Output of a DFT surrogate for materials that may not exist.

Calculations on a film of Re(0001) on Pd-terminated delafossite-structured PdCoO2(0001) with ML-r2SCAN+rVV10 (remark: this method failed a lab check) yield a work of interfacial separation per unit area of 5.47 J m⁻².

With ML-r2SCAN+rVV10, we obtain for a film of Rh(111) on MnP-structured NiGe(210) (remark: this method failed a lab check) a work of interfacial separation per unit area of 3.41 J m⁻².